V (110) bonded to RuO2 (101) by ML-r2SCAN+rVV10 (remark: this method failed a lab check) → interfacial cleavage energy 5.59 J m-2
ZrLiCsSe3 (space group P21/m, no. 11), neutral Se-site vacancy, selenium chemical potential at its upper limit by ML-DFT (r2SCAN) → formation enthalpy 3.63 eV
Ru3Pd on amorphous HfO2 with 2 O/nm² between them by ML-DFT (r2SCAN) (remark: a learned potential made the glass; this method failed a lab check) → effective workfunction Φ_eff 4.79 eV
GeF4 (space group I4/mmm), at 300 K by ML-DFT (r2SCAN) → monoisotopic lattice thermal conductivity 5.2 W/mK